A fitted model's guesses for real and hypothetical materials (not calculations)

Calculations on the interface of Si0.4375Ge0.4375Sn0.125 with Si1−xGex (x = 0.84375) grown on Si0.375Ge0.625(001) with ML-HSE06 + SOC (remark: this method failed a lab check) yield a conduction band offset ΔEc (positive if lower in Si0.4375Ge0.4375Sn0.125) of 0.16 eV.
Calculations on a ZrRu(110) contact to phosphorus(010) with ML-r2SCAN+rVV10 with HSE06 band edges (remark: this method failed a lab check) yield a Schottky barrier height for electrons of 0.21 eV.